Estimates for ideal, clean interfaces

- CoSn₂ (110) (I4/mcm) deposited on BaS (100) (Fm3̄m): ML-predicted r²SCAN+rVV10 (remark: this method failed a lab check: work of separation) W_sep 0.74 J/m²
- Al3Sc(111) on HfSiO4(100) (zircon structure): ML-predicted r²SCAN+rVV10 (remark: this method failed a lab check: a work of adhesion's change between two substrates) W_sep 0.98 J/m²
- SrF₂ (110) (Fm3̄m) deposited on K₂S (110) (Fm3̄m): ML-predicted r²SCAN+rVV10 W_sep 0.48 J/m²
- LaNi₂ (111) (Fd3̄m) deposited on CdCl₂ (0001) (R3̄m): ML-predicted r²SCAN+rVV10 (remark: this method failed a lab check: work of separation) W_sep 0.69 J/m²
- Pm-3m AuZn(111) on Fm-3m HfB12(111): ML-predicted r²SCAN+rVV10 W_sep 2.61 J/m²
- NbRh₃ (100) (Pm3̄m) deposited on HfW₂ (100) (Fd3̄m): ML-predicted r²SCAN+rVV10 W_sep 5.62 J/m²
- YSb (100) (Fm3̄m) deposited on LaCd (100) (Pm3̄m): ML-predicted r²SCAN+rVV10 W_sep 1.4 J/m²
- InSb (110) (F4̄3m) deposited on LaScO₃ (100) (Pnma): ML-predicted r²SCAN+rVV10 W_sep 0.52 J/m²
- Mo₃Te₄ (011̄2) (R3̄) deposited on VTc (110) (Pm3̄m): ML-predicted r²SCAN+rVV10 W_sep 1.7 J/m²
- Pd₂Si (112̄1) (P6̄2m) deposited on GeO₂ (011̄1) (P3₁21): ML-predicted r²SCAN+rVV10 (remark: this method failed a lab check: work of separation) W_sep 2.03 J/m²
- Pb₂ZrTiO₆ (100) (I4mm) [perovskite (110)] deposited on BaTiO₃ (112̄0) (R3m): ML-predicted r²SCAN+rVV10 W_sep 2.79 J/m²
- TiAl₃ (001) (I4/mmm) deposited on Ir₂Si (100) (Pnma): ML-predicted r²SCAN+rVV10 W_sep 5.5 J/m²
- P4/mcc NbTe4(100) on Fm-3m LaBi(100): ML-predicted r²SCAN+rVV10 W_sep 0.72 J/m²
- TiW (110) (Fd3̄m) [bcc (110)] deposited on NbTe₄ (100) (P4/mcc): ML-predicted r²SCAN+rVV10 W_sep 2.32 J/m²
- TaB (010) (Cmcm) deposited on ZrSi₂ (010) (Cmcm): ML-predicted r²SCAN+rVV10 W_sep 4.83 J/m²
- Fe (110) (Im3̄m) deposited on RbErS₂ (101̄4) (R3̄m): ML-predicted r²SCAN+rVV10 (remark: this method failed a lab check: work of separation) W_sep 1.43 J/m²
- Pnma Co2Si(001) on Fm-3m MnS(100): ML-predicted r²SCAN+rVV10 (remark: this method failed a lab check: work of separation) W_sep 1.63 J/m²
- I4/mcm Ta2Si(101) on Pm-3m FeNi3(100): ML-predicted r²SCAN+rVV10 W_sep 4.71 J/m²
- Cr₃Si (110) (Pm3̄n) deposited on Nb₃B₂ (100) (P4/mbm): ML-predicted r²SCAN+rVV10 W_sep 5.72 J/m²
- YZn (100) (Pm3̄m) deposited on Be (101̄0) (P6₃/mmc): ML-predicted r²SCAN+rVV10 W_sep 3.37 J/m²
- Ir (110) (Fm3̄m) deposited on ZnSe (110) (F4̄3m): ML-predicted r²SCAN+rVV10 (remark: this method failed a lab check: work of separation) W_sep 2.57 J/m²
- TiB₂ (101̄1) (P6/mmm) deposited on NbIr (101) (P4/mmm): ML-predicted r²SCAN+rVV10 W_sep 4.35 J/m²
- TaSi₂ (101̄0) (P6₄22) deposited on ZrN (100) (Fm3̄m): ML-predicted r²SCAN+rVV10 W_sep 2.7 J/m²
- Te (101̄0) (P3₁21) deposited on NaRhO₂ (101̄4) (R3̄m): ML-predicted r²SCAN+rVV10 W_sep 0.96 J/m²
- SnO₂ (110) (P4₂/mnm) deposited on MgS (100) (Fm3̄m): ML-predicted r²SCAN+rVV10 W_sep 0.84 J/m²
- P (010) (Cmce) deposited on BAsO₄ (100) (I4̄): ML-predicted r²SCAN+rVV10 W_sep 0.25 J/m²
- Fm-3m Pt(111) on Fm-3m LaSb(100): ML-predicted r²SCAN+rVV10 W_sep 2.62 J/m²
- NbAs (001) (I4₁md) deposited on C (0001) (P6₃/mmc): ML-predicted r²SCAN+rVV10 W_sep 1.39 J/m²
- Nb₂GaC (0001) (P6₃/mmc) deposited on Nb₆C₅ (111̄) (C2/m): ML-predicted r²SCAN+rVV10 W_sep 4.2 J/m²
- ScPd₃ (100) (Pm3̄m) deposited on PdSb₂ (100) (Pa3̄): ML-predicted r²SCAN+rVV10 W_sep 2.47 J/m²
- TaB₂ (101̄1) (P6/mmm) deposited on Bi₂GeTe₄ (0001) (R3̄m): ML-predicted r²SCAN+rVV10 (remark: this method failed a lab check: work of separation) W_sep 0.69 J/m²
- C2/c Ta6S(001) on Pnma Nb2C(100): ML-predicted r²SCAN+rVV10 W_sep 5.1 J/m²